Neural-network predictions for real and hypothetical materials (not simulated directly)

Crystal, Space group, Theory, Static dielectric constant ε0
BaAl2Bi2O7, R32, ML-DFT (r2SCAN), 11
CaPdF4, I4/mcm, ML-DFT (r2SCAN), 6.1
Lu2CuLa4O10, P1, ML-r²SCAN and HSE06, 22
MgSeO4·5H2O, P-1, ML-r²SCAN+U+rVV10 and HSE06, 5.0
AlZnHg3AsS3O, R3m, ML-DFT (r2SCAN), 17
KTlYInSe4, P2/m, ML-r²SCAN+rVV10, 22
DyInO3, Cmc21, ML-r²SCAN+U and HSE06, 12
BaZn4Hg3Te8, P-1, ML-HSEsol, 16